Estimates for ideal, clean interfaces

Co₂FeAl (110) on Ag₂GeO₃ (001); surrogate r2SCAN+rVV10 (remark: this method failed a lab check: work of separation); work of separation: 2.5 J/m²
Pm-3m TmAu(100) on Fm-3m RbF(100); surrogate r2SCAN+rVV10 (remark: this method failed a lab check: work of separation); work of separation: 0.57 J/m²
K₃AuO (110) on Cu₂ZnGeS₄ (001); surrogate r2SCAN+rVV10; work of separation: 0.83 J/m²
Cu₂HgGeS₄ (103) on Na₂Se (111); surrogate r2SCAN+rVV10; work of separation: 0.41 J/m²
Ag(111) on Bi2O3(010) (bismite structure); surrogate r2SCAN+rVV10 (remark: this method failed a lab check: a work of adhesion's change between two substrates); work of separation: 0.6 J/m²
Ta₂C (01-11) on ScAl₃ (111); surrogate r2SCAN+rVV10; work of separation: 3.02 J/m²
La₂BiO₂ (101) on KSmS₂ (0001); surrogate r2SCAN+rVV10 (remark: this method failed a lab check: work of separation); work of separation: 0.68 J/m²
P-6m2 TaN(10-11) on Cmce Ga(001); surrogate r2SCAN+rVV10; work of separation: 3.14 J/m²
Ta₂Ni (110) on TaO₂ (100); surrogate r2SCAN+rVV10; work of separation: 3.58 J/m²
ScRh₃ (100) on AlInN₂ (110) [wurtzite (10-10)]; surrogate r2SCAN+rVV10 (remark: this method failed a lab check: work of separation); work of separation: 2.83 J/m²
WSe₂ (0001) on Ge (100); surrogate r2SCAN+rVV10; work of separation: 0.4 J/m²
LaRh₂ (111) on HfMo₂ (111); surrogate r2SCAN+rVV10; work of separation: 4.86 J/m²